orthorhombic ZrO2(100) covered by orthorhombic Ti2Se(100); ML-r²SCAN+rVV10; interface dipole -0.19 eV
rhombohedral Al2O3(0001) covered by cubic NaI(110), fit 3; ML-r²SCAN+rVV10; interface dipole 0.28 eV
orthorhombic PdSe2(001) covered by hexagonal Ti2AlC(0001); ML-r²SCAN+rVV10; interface dipole -0.03 eV
rhombohedral RbYS2(10-14) covered by rhombohedral NaRhO2(0001); ML-r²SCAN+rVV10; interface dipole -1.26 eV
trigonal Ge2As2Te5(0001) covered by cubic Ge(111); ML-r²SCAN+rVV10; interface dipole 0.32 eV
Cmcm CrB(010) on P-31m BaSb2O6(10-12); ML-r²SCAN+rVV10; interface dipole -0.07 eV
cubic SrZrO3(110) covered by trigonal BaMg2P2(10-11); ML-r²SCAN+rVV10; interface dipole -0.25 eV
trigonal Ge2As2Te5(0001) covered by hexagonal AlB2(10-12); ML-r²SCAN+rVV10; interface dipole 0.11 eV
orthorhombic InPO4(010) covered by rhombohedral RbTbS2(0001); ML-r²SCAN+rVV10; interface dipole -3.92 eV
rhombohedral CuInO2(01-12) covered by cubic Xe(110); ML-r²SCAN+rVV10; interface dipole -0.45 eV
Pm-3m CsPbBr3(100) on Pbcn CaNb2O6(100), fit 2; ML-r²SCAN+rVV10; interface dipole 2.89 eV
Fm-3m NaCl(110) on I-42d CuAlTe2(110); ML-r²SCAN+rVV10; interface dipole -1.83 eV